| compound | symmetry | functional | ratio of bulk modulus to shear modulus |
|---|---|---|---|
| InTc₅O₇F | #160 | ML-r2SCAN+U | 2.8 |
| Y₄Er₃ScS₁₂ | #11 | ML-r2SCAN | 2.1 |
| LiSn₂(SbO₄)₃ | #32 | ML-r2SCAN | 1.8 |
| GaCl₂(BCl₄) | #15 | ML-r2SCAN+rVV10 | 1.8 |
| Au5In | R32 | ML-r2SCAN | 7.6 |
| Pd5CuS | Pmn21 | ML-r2SCAN | 4.0 |
| YAu₃Ge | #129 | ML-r2SCAN | 4.8 |
| SmGaSi₃Pt₁₃ | #191 | ML-r2SCAN | 3.3 |
| Y₂PS | #2 | ML-r2SCAN | 1.5 |
| YIr₃Sn | #107 | ML-r2SCAN | 3.2 |
| YCr₆S₈ | #148 | ML-r2SCAN | 1.7 |
| Ca₄RhIn₃ | #25 | ML-r2SCAN | 2.0 |
| V2In3GeBi3O16 | Cm | ML-r2SCAN | 2.1 |
| Fe₃PdF₅ | #12 | ML-r2SCAN+U | 3.7 |
| Sc₂RuSb₂ | #12 | ML-r2SCAN | 2.3 |
| Ca₁₀Zn₁₅Si₃Ge₂ | #1 | ML-r2SCAN | 1.6 |
| Si4Sb | Pmmm | ML-r2SCAN | 1.7 |
| TaCo₂Zn | #225 | ML-r2SCAN | 1.8 |
| tantalum oxide nitride | #1 | ML-r2SCAN | 2.1 |
| NbVCr4Ga2BC2 | P4mm | ML-r2SCAN | 1.4 |
| Sr₆Cu₂Au | #162 | ML-r2SCAN | 2.1 |
| Mg₃Zn₄Al | #139 | ML-r2SCAN | 2.7 |
| La2Sn2O7 | P-1 | ML-r2SCAN | 2.5 |
| CoOsIr₂ | #123 | ML-r2SCAN | 1.6 |